Predictions of a model fitted to DFT:

[ML-r2SCAN] PdMgGd2O6 (P21/c): mean polar LO phonon energy = 57 meV
[ML-r2SCAN+rVV10] CaCsSbBr6 (P-31c): hole mass parallel to the c-axis = 18 mₑ